Note: every value here is a machine-learned estimate of the named method's result; none was calculated or measured. Some random noise has been added.

Entry for the CuAu(101)/4H-type SiC(10-10) junction incorporating a sheet density of 1.4e15 Mn atoms per cm² (remark: not checked against measurements): ML-estimated r2SCAN film-substrate work of separation (including relaxation, with the impurity remaining on the surface where it is more stable) = 2.80 J/m2.
Going by ML-estimated r2SCAN+rVV10, the relaxed work of separation (cost per unit area of detaching the film, with the impurity on the more favourable face) for W(110) on V-ended V3Si(001) (A15 structure) with H at an areal density of 13.8 nm^-2 trapped beneath the film (remark: this method has passed no lab check, and failed one on pairs that react) should be 3.35 J/m2.
Question: For the nearest-neighbour pair of the Al-on-Si substitution and Ti occupying one Si site in SiC (P63mc) (remark: all defects neutral), what is the pairwise binding energy in ML-estimated HSE06? Answer: 0.9 eV.
The ML-estimated r2SCAN data give the interface segregation energy (lowest-energy interface site minus semiconductor bulk site) for an interface between Ca5Ge3 (relaxed from COD 1525750) and Si(001) containing a single H interstitial (remark: an idealized interface) as about -1.05 eV.
In ML-estimated r2SCAN, the best-site segregation energy associated with the Be_Si substitutional defect at the interface between WSi2 (MoSi2 type) and SiGe(110) (remark: an idealized interface) is about -1.53 eV.
